{"formula": "Sr3MgPb4(SbO4)8", "sg": "Cm", "case": "(100) surface", "xc": "ML-r²SCAN", "surface formation energy [J/m²]": 1.1}
{"formula": "Ir2Si3(111) surface", "sg": "C2/m", "xc": "ML-r²SCAN", "surface formation energy [J/m²]": 1.5}
{"formula": "Ba2Ge3SbPt4(10-10) surface", "sg": "P3", "xc": "ML-r²SCAN", "surface formation energy [J/m²]": 0.8}
{"formula": "NbW4", "sg": "C2/m", "case": "(11-2) surface", "xc": "ML-r²SCAN", "surface formation energy [J/m²]": 3.3}
{"formula": "Y4Se3Cd", "sg": "R-3m", "case": "(01-15) surface", "xc": "ML-r²SCAN", "surface formation energy [J/m²]": 0.8}
{"formula": "PrIn11Al12N24(201) surface", "sg": "Pm", "xc": "ML-r²SCAN", "surface formation energy [J/m²]": 1.7}
{"formula": "CdAs2", "sg": "C2/c", "case": "(111) surface", "xc": "ML-r²SCAN", "surface formation energy [J/m²]": 0.5}
{"formula": "Ca2Y6PSe7(100) surface", "sg": "Fm-3m", "xc": "ML-GGA-PBEsol", "surface formation energy [J/m²]": 0.6}
{"formula": "Ti6C5O(001) surface", "sg": "P4/mmm", "xc": "ML-r²SCAN", "surface formation energy [J/m²]": 1.4}
{"formula": "YB18Mo4Os7", "sg": "Immm", "case": "(011) surface", "xc": "ML-r²SCAN", "surface formation energy [J/m²]": 2.7}
{"formula": "LiMgGeSi2N5(10-1) surface", "sg": "P2_1", "xc": "ML-r²SCAN", "surface formation energy [J/m²]": 1.8}
{"formula": "Cs4KSiBiAs2(100) surface", "sg": "P2_1/m", "xc": "ML-r²SCAN", "surface formation energy [J/m²]": 0.1}
{"formula": "TbMo2Al4(321) surface", "sg": "I4/mmm", "xc": "ML-r²SCAN", "surface formation energy [J/m²]": 2.0}
{"formula": "Cu7B3Mo6Ir5(100) surface", "sg": "P2/m", "xc": "ML-r²SCAN", "surface formation energy [J/m²]": 2.2}
{"formula": "Rb3Si4Sn9Ir2Pt3(0001) surface", "sg": "P-31c", "xc": "ML-r²SCAN", "surface formation energy [J/m²]": 0.2}
{"formula": "Tm4Ni2SbGe4(100) surface", "sg": "C2/m", "xc": "ML-r²SCAN", "surface formation energy [J/m²]": 1.2}
{"formula": "LiSrCaZnPN4", "sg": "P21", "case": "(101) surface", "xc": "ML-r²SCAN", "surface formation energy [J/m²]": 1.1}
{"formula": "La2Mn3Sn5(130) surface", "sg": "Ibam", "xc": "ML-r²SCAN+rVV10", "surface formation energy [J/m²]": 1.0}
{"formula": "LiRuIn2", "sg": "P4/mmm", "case": "(111) surface", "xc": "ML-GGA-PBEsol", "surface formation energy [J/m²]": 1.0}
{"formula": "MgS (magnesium monosulfide)", "sg": "P6_3/mmc", "case": "(10-10) face", "xc": "ML-r²SCAN", "surface formation energy [J/m²]": 0.7}
{"formula": "Mn14CuGe(111) surface", "sg": "Cmmm", "xc": "ML-r²SCAN", "surface formation energy [J/m²]": 1.6}
{"formula": "ZrTiSb(101) surface", "sg": "Pnma", "xc": "ML-r²SCAN", "surface formation energy [J/m²]": 1.5}
{"formula": "Ag3SbO4(102) surface", "sg": "P4_122", "xc": "ML-r²SCAN", "surface formation energy [J/m²]": 0.8}
{"formula": "In2GeTeSe(10-12) surface", "sg": "P3m1", "xc": "ML-r²SCAN+rVV10", "surface formation energy [J/m²]": 0.5}
{"formula": "Zr2PdRh2(31-1) surface", "sg": "C2/m", "xc": "ML-r²SCAN", "surface formation energy [J/m²]": 1.7}
{"formula": "CaNiGe2O6(0001) surface", "sg": "R3", "xc": "ML-r²SCAN", "surface formation energy [J/m²]": 0.9}
{"formula": "Rb2Ti2O5 (rubidium dititanate)", "sg": "C2/m", "case": "(20-1) face", "xc": "ML-r²SCAN+U", "surface formation energy [J/m²]": 0.4}
{"formula": "Tl8Pb5O14(01-12) surface", "sg": "R-3c", "xc": "ML-r²SCAN", "surface formation energy [J/m²]": 0.2}
{"formula": "ZnV2Se4(110) surface", "sg": "I4_1/amd", "xc": "ML-r²SCAN+D4", "surface formation energy [J/m²]": 0.6}
{"formula": "P8Se7(0001) surface", "sg": "P-3m1", "xc": "ML-r²SCAN+rVV10", "surface formation energy [J/m²]": 0.1}
{"formula": "Y4Bi3Sb(111) surface", "sg": "Pm-3m", "xc": "ML-r²SCAN+rVV10", "surface formation energy [J/m²]": 1.2}
{"formula": "Sb5AgS4(017) surface", "sg": "Immm", "xc": "ML-r²SCAN+rVV10", "surface formation energy [J/m²]": 0.3}